Estimates, from a fitted model

For each compound: ML-estimated band gap [electron-volts]; ML-estimated heat of formation [eV/atom]; ML-estimated thermal conductivity [W/(m K)]
Cs2TaCuSe4 [Fddd] | 2.35 -1.10 0.77
Na2ZnGeSe4 | 2.38 -0.87 0.92
Ga0.05Al0.95N | 5.88 -1.60 43.0
Sr0.9Ca0.1Mn2Sb2 [I4/mmm, no. 139] | 0.64 -0.57 3.16
Si0.67Ge0.33Ru | 0.25 -0.56 6.9
PbOF | 2.54 -1.57 1.40
Sr2Cl0.03Br0.97N | 2.43 -1.56 2.11
CsHfCO3F | 5.20 -2.76 1.63